A fitted model's guesses (not first-principles results)

* amorphous Si50Mo50 at 2.555 g/cm³: ML-DFT (r2SCAN) (remark: a learned potential made the glass) total dielectric constant (electronic + ionic) 17.7
* Ag₄SbSe₅ in I4/m: ML-DFT (r2SCAN) elastic shear modulus 23.2 GPa
* trigonal CaZn₂P₂(10-11)/rhombohedral NaN₃(01-12) interface: ML-r2SCAN+rVV10 (remark: this method failed a lab check) work of separation (WoS) 0.42 J/m²
* Si₃BAs₅ in C2/m: ML-DD-r2SCANH with spin-orbit coupling estimated band gap 1.13 eV